Predictions of a model fitted to DFT (not first-principles results)

* Ga3TaO7 (R3m): ML-r2SCAN shifted to the HSE06 gap Abbe number Vd 43
* triclinic C₉H₉Sn₃ (P1̄, #2): ML-r2SCAN+rVV10 shifted to the HSE06 gap Abbe number Vd 10
* hexagonal MoH₁₅C₁₄ClO₇ (P6₃/mmc, #194): ML-r2SCAN+rVV10 shifted to the HSE06 gap Abbe number Vd 16
* monoclinic Al₅CoTe₃O₁₈ (C2/m, #12): ML-r2SCAN shifted to the HSE06 gap Abbe number Vd 29
* orthorhombic Hf₆PrN₉ (Cmcm, #63): ML-r2SCAN shifted to the HSE06 gap Abbe number Vd 13
* SrTcO4Br (C2/m): ML-r2SCAN shifted to the HSE06 gap Abbe number Vd 11
* tetragonal SrBa₃Br₈ (I4/mmm, #139): ML-r2SCAN+rVV10 shifted to the HSE06 gap Abbe number Vd 35
* TiC11ClO5F11 (R3): ML-r2SCAN+rVV10 shifted to the HSE06 gap Abbe number Vd 17
* Ag2VO2(BO3) (P21/c): ML-r2SCAN+U shifted to the HSE06 gap Abbe number Vd 15
* tetragonal YBiV₂O₈ (I4̄m2, #119): ML-r2SCAN shifted to the HSE06 gap with spin–orbit coupling Abbe number Vd 19
* monoclinic MnAcSrN₄ (P2₁/m, #11): ML-r2SCAN shifted to the HSE06 gap Abbe number Vd 8
* monoclinic Sc₄I₄Br₇F (C2/c, #15): ML-r2SCAN+rVV10 shifted to the HSE06 gap Abbe number Vd 12
* monoclinic C₆H₁₄F₄HfN₂O₂ (C2/c, #15): ML-r2SCAN+rVV10 shifted to the HSE06 gap Abbe number Vd 60
* monoclinic CoLa₂Ba₄C₅O₁₅F₇ (C2/m, #12): ML-r2SCAN+U shifted to the HSE06 gap Abbe number Vd 64
* triclinic C₅H₁₁Cl₂O₃V (P1̄, #2): ML-r2SCAN+rVV10 shifted to the HSE06 gap Abbe number Vd 25
* orthorhombic lithium disilicate (Pbcn, #60): ML-r2SCAN shifted to the HSE06 gap Abbe number Vd 81
* Ca3CdCu4S6 (Pbca): ML-r2SCAN shifted to the HSE06 gap Abbe number Vd 11
* orthorhombic CaTlBrAt₂ (Cmcm, #63): ML-r2SCAN+rVV10 shifted to the HSE06 gap Abbe number Vd 14
* rhombohedral Hf₃Li₄S₈ (R3̄m, #166): ML-r2SCAN+rVV10 shifted to the HSE06 gap Abbe number Vd 9
* AtLiZrCl6 (P-31c): ML-r2SCAN+rVV10 shifted to the HSE06 gap Abbe number Vd 11
* monoclinic MoRb₃F₆ (P2₁/c, #14): ML-r2SCAN+U shifted to the HSE06 gap Abbe number Vd 69
* tetragonal Cu₂BaF₈ (I422, #97): ML-r2SCAN shifted to the HSE06 gap Abbe number Vd 27
* triclinic C₉H₇Tb₃OBr (P1̄, #2): ML-r2SCAN+rVV10 shifted to the HSE06 gap Abbe number Vd 12
* monoclinic C₈H₁₆Cl₂Gd₂Se (C2/c, #15): ML-r2SCAN+rVV10 shifted to the HSE06 gap Abbe number Vd 37
* triclinic PbCo₂MgRb₂Cl₁₀ (P1̄, #2): ML-r2SCAN+U+rVV10 shifted to the HSE06 gap Abbe number Vd 36
* orthorhombic Pt₃HfO₈ (P2₁2₁2, #18): ML-r2SCAN shifted to the HSE06 gap Abbe number Vd 11
* triclinic C₁₉H₁₈N₂ (P1̄, #2): ML-r2SCAN+rVV10 shifted to the HSE06 gap Abbe number Vd 15
* orthorhombic CuCr₂TaZrO₈ (Pbam, #55): ML-r2SCAN+U shifted to the HSE06 gap Abbe number Vd 12
* CaGdAl3O7 (P21): ML-r2SCAN shifted to the HSE06 gap Abbe number Vd 59
* cubic PuBa₆O₈ (Fm3̄m, #225): ML-r2SCAN shifted to the HSE06 gap Abbe number Vd 37
* rhombohedral CrMgLa₂O₆ (R3̄, #148): ML-r2SCAN+U shifted to the HSE06 gap Abbe number Vd 15
* triclinic Pb₂Mo₂Ti₃Ba₄O₂₀ (P1̄, #2): ML-r2SCAN+rVV10 shifted to the HSE06 gap Abbe number Vd 18